Output of a DFT surrogate for real and hypothetical materials.

When Zr12Zn2GaCu10Ir7 in P31m is calculated with ML-r²SCAN, the reflectance dip wavelength is 596 nm.
When CrMnZn2 in P4mm is calculated with ML-r²SCAN, the reflectance dip wavelength is 520 nm.
When hexagonal Nb₃Au₂CuSc₃ in P6̄2m is calculated with ML-r²SCAN, the reflectance dip wavelength is 474 nm.
When WRh3 in Pmmn is calculated with ML-r²SCAN, the reflectance dip wavelength is 687 nm.
When Ca5Ga5Al in P-6m2 is calculated with ML-r²SCAN, the reflectance dip wavelength is 520 nm.
When hexagonal Al₃PtSc₃Ge₂ in P6̄2m is calculated with ML-r²SCAN, the reflectance dip wavelength is 475 nm.
We ran ML-r²SCAN on hexagonal Sn₃Zn₆Y₂ in P6̄2m and found that its reflectance dip wavelength is 479 nm.
We ran ML-r²SCAN on Sr6Ti7B3Ru3C9N in P4/mmm and found that its reflectance dip wavelength is 493 nm.
When tetragonal CuNiSrP₂ in I4̄m2 is calculated with ML-r²SCAN, the reflectance dip wavelength is 488 nm.
We ran ML-r²SCAN on hexagonal Fe₃Sc₃Ge₂Si in P6̄2m and found that its reflectance dip wavelength is 494 nm.
We ran ML-r²SCAN on hexagonal CrTlYC in P6̄ and found that its reflectance dip wavelength is 458 nm.
We ran ML-r²SCAN on monoclinic Al₃Zr₂Th₄N₃ in Cm and found that its reflectance dip wavelength is 581 nm.
We ran ML-r²SCAN on cubic Pt₂AgS₄ in Fd3̄m and found that its reflectance dip wavelength is 529 nm.
When Rh2IAl3 in P4/mmm is calculated with ML-r²SCAN, the reflectance dip wavelength is 471 nm.
We ran ML-r²SCAN on monoclinic In₂AgSr₂ in C2/m and found that its reflectance dip wavelength is 475 nm.
When hexagonal Au₃La₅N in P6₃/mcm is calculated with ML-r²SCAN, the reflectance dip wavelength is 448 nm.
When tetragonal Zr₂Ge₂NiAgIn₂ in P4̄m2 is calculated with ML-r²SCAN, the reflectance dip wavelength is 569 nm.
We ran ML-r²SCAN on Ba2Pt6In in P-3m1 and found that its reflectance dip wavelength is 515 nm.
When cubic InAuMgY in F4̄3m is calculated with ML-r²SCAN, the reflectance dip wavelength is 581 nm.
When rhombohedral AuZr₂C in R3̄m is calculated with ML-r²SCAN, the reflectance dip wavelength is 496 nm.
We ran ML-r²SCAN on orthorhombic ZnCu₂CoSr₂ in Ibam and found that its reflectance dip wavelength is 499 nm.
When rhombohedral InZr₆Si in R3m is calculated with ML-r²SCAN, the reflectance dip wavelength is 551 nm.
We ran ML-r²SCAN on tetragonal PbPt₃Pd₉Sn₄Ba₂ in P4bm and found that its reflectance dip wavelength is 512 nm.
When hexagonal Al₂RhZr₆ in P6̄2m is calculated with ML-r²SCAN, the reflectance dip wavelength is 567 nm.